ZnCdTe (6.25% Zn)/ZnMgS (56.25% Zn) heterojunction, pseudomorphic on Zn0.375Cd0.625Te(001)
functional: ML-HSE06 + spin-orbit coupling
remark: this method failed a lab check
CBM of the second layer relative to the first layer: -0.04 eV